A fitted model's guesses for materials that may not exist (not first-principles results)

compound  space group  case  theory  result
Y2Ba3O6  I4/mmm, #139  -  ML-r2SCANh, of the electrons alone, at long wavelengths  refractive index n 1.92
GeNbP3O12  R3c, #161  -  ML-r2SCAN shifted to the HSE06 gap  birefringence Δn at 589 nm 0.0170
cubic NbC(100)/rhombohedral La4Ti3O12(10-14) stack  -  -  ML-r2SCAN+rVV10  shortest interfacial contact distance 2.03 Å
cubic PbTe(100)/monoclinic InTaO4(010) stack  -  -  ML-r2SCAN+rVV10  interface dipole (ID) -0.29 eV
K4Pb2OF10  I4/mmm  (001) surface  ML-r2SCAN+rVV10  estimated surface gap 1.98 eV
InS  Imm2, #44  300 K  ML-r2SCAN+U  anharmonic linewidth/frequency (heat-capacity-weighted, %) 1.14
SrCs2GeTe4  I-42m, #121  -  ML-r2SCAN, of the electrons alone, at long wavelengths  refractive index n 2.30
Ga3BaGe  I4mm, #107  -  ML-r²SCAN  interband imaginary permittivity ε″ at 1.25 eV 25.9
SnNaKO3  Pna21, #33  -  ML-r²SCAN  maximum squared thickness-shear coupling factor 16.7 %
ZnAuY  P-6m2, #187  -  ML-r²SCAN  width of the hyperbolic region 0.000 eV
Ti2N  P63/mmc, #194  -  ML-r²SCAN  Debye temperature θD from the average phonon frequency 677 K
MnIn2HfS6  P3  -  ML-r2SCAN+U  asymptotic Curie temperature -23 K
C8H8Cl2P2  R3  -  ML-r2SCAN+rVV10 shifted to the HSE06 gap  optical anisotropy Δn in the long-wavelength limit 0.127
Ba2SrSn2PbO9  P-3m1  -  ML-r²SCAN  cohesive energy per atom 4.97 eV atom⁻¹
Au2NiMg2Sr  P-3m1, #164  -  ML-r²SCAN  C11 114 GPa
Ca2La2Ge4Pd7  P-3m1, #164  -  ML-r²SCAN  450 nm reflectance 39.8 %
YGeNbS5  P-1, #2  -  ML-r2SCAN+rVV10  cohesive energy per atom 5.03 eV atom⁻¹
Zn2Al5Sr  Immm, #71  -  ML-r²SCAN  C13 38 GPa
tetragonal TaAs(101)/tetragonal Ni3P(110) stack  -  -  ML-r2SCAN+rVV10  contact potential difference Φ(TaAs) − Φ(Ni3P) -0.27 eV
Ca2Mg15Ag2  R-3m  -  ML-r²SCAN  dielectric loss factor ε″ at 633 nm wavelength 14.7
orthorhombic ScAlN2(110) [wurtzite (10-10)]/Si3As4(10-10) [P63/m] stack  -  -  ML-r2SCAN+rVV10  interface dipole (ID) -2.17 eV
Ti2Mg2Se  Immm, #71  -  ML-r²SCAN  density of states at the Fermi level 0.438 per eV per atom
Al2Ca2SrTe4Se2  C2/c, #15  -  ML-r2SCAN+rVV10  estimated direct gap Eg^dir 2.12 eV
CaSb2Cl2F14  P-1, #2  -  ML-r2SCAN+rVV10 shifted to the HSE06 gap  ideal PCE at 0.5 μm absorber thickness (direct transitions only) 0.1 %
BaGe2P2  Pnma  at 300 K  ML-r2SCAN+rVV10  phonon thermal diffusivity Dph 1.83 mm²/s
Cu4Cr3Na6F23  Pnma, #62  -  ML-r2SCAN+U  asymptotic Curie temperature -50 K
AgYNaF6  P1, #1  -  ML-r2SCAN+rVV10  net magnetization 0.002 μB per atom
Sc2Sr3BaGeO9  Immm, #71  -  ML-r²SCAN  first-order pressure coefficient of the electronic gap 26 meV/GPa
Ba3AcO6  R-3  -  ML-r²SCAN  Debye temperature θD from the average phonon frequency 386 K
PdCu3La8Te4  R-3m, #166  -  ML-r2SCAN+rVV10  cohesive energy per atom 4.85 eV atom⁻¹
SnY7Si2  I4/mmm, #139  -  ML-r²SCAN  ρ × λ (worst axis) 45.3 ×10⁻¹⁶ Ω m²
Au4SnCu7Al7Ba7  P4/nmm, #129  -  ML-r2SCAN+rVV10  ρ × λ (worst axis) 104 ×10⁻¹⁶ Ω m²